ML estimates (not first-principles results):

When Ru9Al3B8 [#189] is calculated with ML-r2SCAN, the plasma frequency ω_p is 3.05 eV.
When Mn2Zn4Ga2Si4O3 [#8] is calculated with ML-r2SCAN, the plasma frequency ω_p is 2.27 eV.
We ran ML-r2SCAN on LiSnN [P-6m2] and found that its bulk modulus B is 54 GPa.
We ran ML-PBEsol+U on C9H10O4 [#1] and found that its electronic contribution to the dielectric constant is 2.75.
We ran an ML model of a learned potential on amorphous Si50Y38Ta12 oxide and found that its density (d) is 4.15 g cm⁻³.
When Ta(110) on Y2O3(110) (bixbyite structure) is calculated with ML-r2SCAN+rVV10 with HSE06 band edges, the electron Schottky barrier is 1.52 eV.
When amorphous Zn43Sb34Te18As5 is calculated with ML-r2SCAN with HSE06's shift (remark: a learned potential made the glass; this method failed a lab check), the predicted Tauc-plot optical bandgap is 0.80 eV.
We ran ML-r2SCAN on a-HfO2 covered by AgRu, interfacial oxygen 4.5 nm⁻² (remark: a learned potential made the glass) and found that its W_sep (unrelaxed) is 2.29 J/m^2.
When ScGaGeSb [#63] is calculated with ML-r2SCAN, the bulk modulus B is 74 GPa.
We ran ML-r2SCAN with HSE06 band edges on F on O's site in Mo2O4(Ta2O7) [Pnma] (in the growth that favours it most) (remark: further charges may be stable) and found that its defect formation energy E^f for a mid-gap Fermi level is -0.93 eV.
When the TiSe2/MoSe2 monolayer junction is calculated with ML-r2SCAN+rVV10, the W_ad (unrelaxed) is 0.28 J/m^2.
When Ba5YS6 [#12] is calculated with ML-r2SCAN+rVV10, the ΔH_f is -2.41 eV per atom.
We ran ML-r2SCAN+rVV10 on Hg(SH)Br [#186] and found that its ΔH_f is -0.29 eV per atom.
We ran ML-r2SCAN on the (22-1) facet of KRb18Zr2Au6N2O5 [#8] and found that its specific surface energy is 0.15 J/m^2.
When MoB2 [#166] is calculated with ML-r2SCAN (remark: without LO-TO splitting), the highest optical phonon frequency at Γ is 855 cm-1.
When Cd4TeSe3 [I-42m] is calculated with ML-r2SCAN+rVV10, the G-modulus is 14.1 GPa.
When Pb7ZrSn8Te16 [#12] is calculated with ML-r2SCAN+rVV10, the bulk modulus B is 42.7 GPa.
We ran ML-r2SCAN+rVV10 on C12F15Cl3NO5P [#4] and found that its CBM effective mass is 14.0 m0.
When Cr5SiP2 [I4/mcm] is calculated with ML-PBEsol, the predicted band gap is 0.00 eV.
When Sr2Ca2Nb8B24C [#225] is calculated with ML-r2SCAN, the bulk modulus B is 219 GPa.
When CdSnAsP [#24] is calculated with ML-HSE06, the predicted band gap is 0.72 eV.
We ran ML-r2SCAN on In3CrS4 [#121] and found that its ΔH_f is -0.55 eV per atom.
We ran ML-r2SCAN on the (013) facet of AgCuPtO4 [#74] and found that its specific surface energy is 1.05 J/m^2.
We ran ML-r2SCAN+rVV10 with HSE06 band edges on a missing sulfur atom (v(S)) in KCuThSeS2 [#63] (remark: further charges may be stable) and found that its (+/0) defect level above the top of the valence band is 1.40 eV.